VPd2Rh (space group P4mm) was studied in ML-r2SCAN, where its ε<sub>2</sub>^inter(1 eV) equals 67. Hf2Zn9In2Ge (space group Fmmm) was studied in ML-r2SCAN, where its ε<sub>2</sub>^inter(1 eV) equals 48.4. Er<sub>9</sub>Tm<sub>3</sub>Au<sub>16</sub> (space group I4/mmm, #139) was studied in ML-r2SCAN, where its ε<sub>2</sub>^inter(1 eV) equals 27.9. Within ML-r2SCAN, Co<sub>3</sub>Ru (space group P-6m2, #187) is found to have an ε<sub>2</sub>^inter(1 eV) of 67. Within ML-r2SCAN, Ba<sub>2</sub>Ni<sub>2</sub>Co<sub>3</sub> (space group C2/m, #12) is found to have an ε<sub>2</sub>^inter(1 eV) of 26.4. ScCuSi (space group P-62m) was studied in ML-r2SCAN, where its ε<sub>2</sub>^inter(1 eV) equals 27.1. Within ML-r2SCAN, Cu<sub>6</sub>Ge<sub>2</sub>Se<sub>7</sub>S (space group P312, #149) is found to have an ε<sub>2</sub>^inter(1 eV) of 5.9. Within ML-r2SCAN, SmRhAs<sub>3</sub> (space group I4mm, #107) is found to have an ε<sub>2</sub>^inter(1 eV) of 28.5. Within ML-r2SCAN, Sc<sub>4</sub>B<sub>5</sub> (space group I4/m, #87) is found to have an ε<sub>2</sub>^inter(1 eV) of 19.0. BaRu<sub>2</sub>Si<sub>2</sub> (space group P-6m2, #187) was studied in ML-r2SCAN, where its ε<sub>2</sub>^inter(1 eV) equals 22.0. Within ML-r2SCAN, BaYAgGe (space group F-43m, #216) is found to have an ε<sub>2</sub>^inter(1 eV) of 20.0. Within ML-r2SCAN, Hf6RhSb2 (space group P-62m) is found to have an ε<sub>2</sub>^inter(1 eV) of 30.3. Within ML-r2SCAN, CaZn<sub>2</sub>Ga<sub>3</sub>Rh<sub>6</sub> (space group P2<sub>1</sub>3, #198) is found to have an ε<sub>2</sub>^inter(1 eV) of 28.5. Within ML-r2SCAN, CaZn2Ga (space group Pnma) is found to have an ε<sub>2</sub>^inter(1 eV) of 29.7. Within ML-r2SCAN, Y<sub>2</sub>Ti<sub>5</sub>SiTe<sub>2</sub> (space group Pm, #6) is found to have an ε<sub>2</sub>^inter(1 eV) of 28.4. Within ML-r2SCAN, RbIn<sub>3</sub>Ir<sub>2</sub>Au<sub>2</sub> (space group P4/nmm, #129) is found to have an ε<sub>2</sub>^inter(1 eV) of 21.5. Y<sub>5</sub>Sc<sub>4</sub>Ga (space group P4/mmm, #123) was studied in ML-r2SCAN, where its ε<sub>2</sub>^inter(1 eV) equals 28.5. RhHfRuSi (space group F-43m, #216) was studied in ML-r2SCAN, where its ε<sub>2</sub>^inter(1 eV) equals 10.5. La<sub>7</sub>Nb<sub>16</sub>N<sub>32</sub> (space group Pm, #6) was studied in ML-r2SCAN, where its ε<sub>2</sub>^inter(1 eV) equals 3.90. Within ML-r2SCAN, In<sub>3</sub>Ga<sub>3</sub>SnRh (space group R-3m, #166) is found to have an ε<sub>2</sub>^inter(1 eV) of 64. Within ML-r2SCAN, Zr<sub>2</sub>Sc<sub>2</sub>Co (space group C2/m, #12) is found to have an ε<sub>2</sub>^inter(1 eV) of 37.9. Within ML-r2SCAN, DyHf2Mg2Ge2Ir (space group Amm2) is found to have an ε<sub>2</sub>^inter(1 eV) of 22.8. Sr<sub>3</sub>Ca<sub>3</sub>Cr<sub>2</sub>N<sub>6</sub> (space group I4mm, #107) was studied in ML-r2SCAN, where its ε<sub>2</sub>^inter(1 eV) equals 4.26. Within ML-r2SCAN, HVAs (space group P4/nmm, #129) is found to have an ε<sub>2</sub>^inter(1 eV) of 19.0. Hf<sub>5</sub>Ni<sub>7</sub>Cu<sub>5</sub>Al<sub>3</sub> (space group R3m, #160) was studied in ML-r2SCAN, where its ε<sub>2</sub>^inter(1 eV) equals 35.0. CaCoNi (space group Imma, #74) was studied in ML-r2SCAN, where its ε<sub>2</sub>^inter(1 eV) equals 42.0. UMn3Al5Fe4 (space group I4/mmm) was studied in ML-r2SCAN, where its ε<sub>2</sub>^inter(1 eV) equals 39.2. Within ML-r2SCAN, Mn<sub>2</sub>IrOs (space group I-4m2, #119) is found to have an ε<sub>2</sub>^inter(1 eV) of 42.8. Sr<sub>2</sub>BIrN<sub>2</sub> (space group Pmmm, #47) was studied in ML-r2SCAN, where its ε<sub>2</sub>^inter(1 eV) equals 4.01. Within ML-r2SCAN, Ba2Ge2C3 (space group C2/m) is found to have an ε<sub>2</sub>^inter(1 eV) of 12.3. Within ML-r2SCAN, Al<sub>2</sub>B<sub>12</sub>As<sub>2</sub>IrOs (space group Amm2, #38) is found to have an ε<sub>2</sub>^inter(1 eV) of 14.5. Within ML-r2SCAN, Ti15CuRu12Pt2 (space group R3m) is found to have an ε<sub>2</sub>^inter(1 eV) of 27.7.